Estimates for ideal, clean interfaces

the HfH2 (112)/W5Si3 (110) interface was studied in ML-estimated r²SCAN+rVV10, where its work of separation equals 3.1 J/m². Fm-3m Co2FeAl(111) on P4/mcc NbTe4(100) was studied in ML-estimated r²SCAN+rVV10, where its work of separation equals 2 J/m². the Fe2B (001)/NdGa2 (0001) interface was studied in ML-estimated r²SCAN+rVV10, where its work of separation equals 3.5 J/m². the Ta4N5 (100)/Ag2GeS3 (100) interface was studied in ML-estimated r²SCAN+rVV10 (remark: this method failed a lab check: work of separation), where its work of separation equals 1.9 J/m².